# Estimates from a network trained on simulations for known or invented materials

Calculations on the In0.875Ga0.125As0.1875P0.8125/AlxGa1−xAs (x = 0.3125) interface, strained to GaAs (001) with ML-HSE06 + SOC (remark: this method failed a lab check) yield a conduction band offset of Al0.3125Ga0.6875As with respect to In0.875Ga0.125As0.1875P0.8125 of 0.46 eV.
With ML-HSE06 + SOC, we obtain for the InxGa1−xAs (x = 0.0625)/In0.0625Al0.1875Ga0.75As interface, strained to GaAs (001) (remark: this method failed a lab check) a conduction band offset of In0.0625Al0.1875Ga0.75As with respect to In0.0625Ga0.9375As of 0.16 eV.